Machine-learning estimates, not calculations

| Compound | Space group | Case | Method | Remark | Charge-state transition level (2-/4-) under the CBM [eV] |
|---|---|---|---|---|---|
| polar orthorhombic HfO2 | Pca2_1 | oxygen-magnesium pair (O_i–Mg_Hf) | ML-estimated HSE06 hybrid DFT | shallow levels aren't counted | 3.36 |